# Output of a DFT surrogate for known or invented materials (not calculations)

At the ML-r2SCAN+rVV10 level, GaSb$_{3}$Ir$_{2}$Se$_{3}$S$_{2}$ [#7] shows a Ranganathan–Ostoja-Starzewski anisotropy index of 0.44.